Estimates for ideal, clean interfaces

{"formula": "orthorhombic BaZnF4(010) grown on tetragonal BiOI(001)", "xc": "surrogate r²SCAN+rVV10", "work of separation [J/m²]": 0.18}
{"formula": "orthorhombic TaB(010) grown on orthorhombic ScGe2(001)", "xc": "surrogate r²SCAN+rVV10", "work of separation [J/m²]": 4.35}
{"formula": "hexagonal Zr2N2S(0001) grown on cubic K2Te(111)", "xc": "surrogate r²SCAN+rVV10", "work of separation [J/m²]": 0.27}
{"formula": "Ima2 Sr2In2O5(100) on P4/nmm CaHBr(001)", "xc": "surrogate r²SCAN+rVV10", "work of separation [J/m²]": 0.41}
{"formula": "hexagonal Ti2AlC(0001) grown on tetragonal NbRu(101)", "xc": "surrogate r²SCAN+rVV10", "work of separation [J/m²]": 4.88}
{"formula": "P6/mmm TaB2(10-12) on F-43m ScPtSb(110)", "xc": "surrogate r²SCAN+rVV10", "remark": "this method failed a lab check: work of separation", "work of separation [J/m²]": 2.93}
{"formula": "Pm-3m ScPd3(110) on Fm-3m CaO(100)", "xc": "surrogate r²SCAN+rVV10", "remark": "this method failed a lab check: work of separation", "work of separation [J/m²]": 1.19}
{"formula": "orthorhombic PdSi(011) grown on tetragonal Pd4Se(100)", "xc": "surrogate r²SCAN+rVV10", "work of separation [J/m²]": 3.72}